Rough figures, taken from calculations and perturbed at random.

Q: What is the approximate DFT-r2SCAN barrier to long-range migration in three dimensions for H migration by the interstitial mechanism in GaP (F-43m, zinc-blende, charge +1)? A: about 0.25 eV.
Q: What is the approximate DFT-HSE06 metastable charge-state transition level (−/2−) under the CBM for a pair made of a Ga vacancy and a Ti substitutional on Ga (VGa–TiGa) in β-Ga2O3 (C2/m)? A: 2.86 eV.
For Sn for Si in plane 3 (site 1, with 1 Ge and 3 Si as neighbours) at a contact of amorphous Ti0.50(Si,Ge)0.50 on Si0.5Ge0.5, sample 13, the approximate HSE06 (VASP, unrelaxed, k points: 2, spin orbit: False) E_seg (bulk → site) is about 0.34 eV.
Method: approximate DFT-r2SCAN; property: peak energy of the highest guest-atom jump; structure: Ga-vacancy-assisted migration of Ga-site Ca in GaN (4- charge state) (remark: The guest and the vacancy have formal charges of one sign, so they may repel, and be kept together only by the definition); value: 0.46 eV.
We report the approximate DFT-HSE06 E_bind (neutral pair from neutral constituents, positive = bound) for a pair made of a Mg substitutional on Ti and a F substitutional on O (MgTi–FO) in tetragonal SrTiO3 (remark: sensitive to the host's soft mode; the perfect host can distort, which the reference lacks; the host may rearrange around Mg_Ti(0)) as about 2.53 eV.
[approximate DFT-HSE06] The segregation energy from bulk GaAs for substitutional P on the As site at the In0.25Ga0.75As/GaAs(001) interface (1.56×10¹⁴ per cm²) is about 0.01 eV.
The Arrhenius activation energy for diffusion obtained with approximate DFT-r2SCAN for Ta migration by the vacancy mechanism in W (Im-3m, bcc, on W's site, paired with a vacancy of W) is 5.15 eV.
Using approximate r²SCAN+rVV10 with HSE06 band edges, we find that the conduction band offset (film relative to the substrate) for a C2/m Sb2AsS2 (20-1)/P4mm BaTiO3 (110) junction is about 0.5 eV.
We report the approximate DFT-r2SCAN energy change on moving the impurity from the main interface site to the Ga site in the first atomic layer of GaAs for the Zn-on-Ga or Zn-on-In substitutional defect at the interface of In0.25Ga0.75As on (001) GaAs (1.56×10¹⁴ per cm²) as about 0.04 eV.
In the case of Cu migration by the interstitial mechanism in TiO2 (P42/mnm, rutile, charge +1), the migration energy along [0 0 1] from approximate DFT-r2SCAN is about 0.5 eV.
